Approximate values: calculated results with some random noise added.

Evaluating the pairing energy (neutral pair from neutral constituents, isolated defects minus complex) for a defect pair of a zinc dopant on a gallium site and an arsenic monovacancy (Zn$_{Ga}$–V$_{As}$) in CuAu-I ordered InGaAs$_{2}$ (long-range-ordered alloy) with approximate DFT-HSE06 gives 0.75 eV.
In this work, the vacancy–solute binding energy (positive values indicate attraction) for the titanium–vacancy pair moving on the platinum sublattice in Pt (Fm$\bar{3}$m, #225, fcc) (remark: The lowest form has the vacancy as far from the guest as the definition allows, so they may repel, and be kept together only by the definition) at the approximate DFT-r2SCAN level is 0.0 eV.
Note that the approximate DFT-HSE06 energy barrier for migration within the (0 0 1) plane for S migration by the interstitial mechanism in GaN (P63mc, wurtzite, charge 0) is 1.5 eV.
The approximate r2SCAN (VASP, relaxed) number for the energy of segregation from the bulk of the As-on-Si defect in atomic layer 5 (site 1, next to 4 Si atoms) of the Si/amorphous Pt$_{0.50}$Si$_{0.50}$ junction, sample 3 is -0.82 eV.
The approximate DFT-HSE06 prediction for the migration energy along [0 0 1] of In$_{i}$ migration in HfSiO$_{4}$ (I4$_{1}$/amd, #141, zircon-type, q = +3) is 0.62 eV.
The CBO (MgS$_{0.25}$Se$_{0.4375}$Te$_{0.3125}$ − In$_{0.6875}$Al$_{0.3125}$P$_{0.875}$Sb$_{0.125}$) obtained with approximate HSE06 with spin–orbit coupling for the In$_{0.6875}$Al$_{0.3125}$P$_{0.875}$Sb$_{0.125}$/MgS$_{0.25}$Se$_{0.4375}$Te$_{0.3125}$ interface grown on InP(110) (remark: this method failed a lab check: barrier for electrons) is 0.38 eV.
Approximate r2SCAN+rVV10 with HSE06 band edges | GaSe on MoSi2N4 | CBO (GaSe − MoSi$_{2}$N$_{4}$) | 0.49 eV
Note on O_As at the In$_{0.5}$Al$_{0.5}$As/In$_{0.5}$Ga$_{0.5}$As(001) interface (1.44·10¹⁴ at./cm²): ΔE vs. main interface site (As site, In$_{0.5}$Ga$_{0.5}$As atomic layer 1) with approximate DFT-r2SCAN is 0.47 eV.
For the Φ$_{Bn}$ shift for the Ge/amorphous Ti$_{0.50}$Ge$_{0.50}$ interface (sample 1) with As in place of Ge at site 3 of layer 1 (neighboring atoms: 2 Ti and 3 Ge), the approximate r2SCAN (VASP, unrelaxed) value is -0.2 eV.
